Estimated by a model fitted to DFT

ML-r2SCAN+rVV10 run on TiAl3(101) [I4/mmm] on a PdGa(100) [P213] substrate finished: interface separation energy = 2.93 J m⁻²